Machine-learning estimates, not calculations

estimated r2SCAN+rVV10 predicts that Ir(111) on WO2(100) (tugarinovite structure) (remark: this method has passed no lab check, and failed one on pairs that react) has a work of separation of 2.04 J/m2. estimated r2SCAN+rVV10 predicts that Fm-3m Ag(110) on R-3m Bi2GeTe4(0001) (remark: this method failed a lab check: work of separation) has a work of separation of 0.85 J/m2.